Estimated by a model fitted to DFT

compound, functional, remark, W_sep [J m-2]
hexagonal Re (0001) deposited on hexagonal PbI2 (0001) [4H polytype], surrogate r²SCAN+rVV10, this method failed a lab check: work of separation, 0.5
P-3m1 Nd2O2S(0001) on Pm-3m Ca3BiN(110), surrogate r²SCAN+rVV10, -, 0.6
tetragonal Cu2S (101) deposited on antifluorite K2Te (110), surrogate r²SCAN+rVV10, -, 0.5
I41md NbP(101) on Fd-3m Si(111), surrogate r²SCAN+rVV10, this method failed a lab check: work of separation, 2.4
Fm-3m Pd(111) on Cmcm SrSn(001), surrogate r²SCAN+rVV10, -, 2.6
C2/c ZrMo2O8(20-1) on Fm-3m BaF2(111), surrogate r²SCAN+rVV10, -, 1
I4/m Ti4O5(101) on Fd-3m LiGa(111), surrogate r²SCAN+rVV10, -, 2.2
cubic TaN (100) deposited on orthorhombic Nb2B3 (111), surrogate r²SCAN+rVV10, -, 3.4
P63/mmc RhTe(10-11) on R-3m Pt3Te4(0001), surrogate r²SCAN+rVV10, -, 0.7
MgCu2-type HfMo2 (100) deposited on cubic SrTiO3 (100), surrogate r²SCAN+rVV10, this method failed a lab check: work of separation, 3.1
Fm-3m VH2(110) on I41/amd Mo2N(001), surrogate r²SCAN+rVV10, -, 3.2
Fm-3m Fe3Al(111) on R-3m Sb2Te2Se(0001), surrogate r²SCAN+rVV10, this method failed a lab check: work of separation, 1.6
Cmcm CaAg(010) on F-43m GaN(110), surrogate r²SCAN+rVV10, this method failed a lab check: work of separation, 2
Pbca HfO2(010) on P42/mnm Bi2MgO6(101), surrogate r²SCAN+rVV10, -, 2.8
orthorhombic RuP2 (010) deposited on orthorhombic Sr3As4 (010), surrogate r²SCAN+rVV10, -, 1
cubic C (100) deposited on cubic Ba2MgWO6 (100), surrogate r²SCAN+rVV10, -, 2.5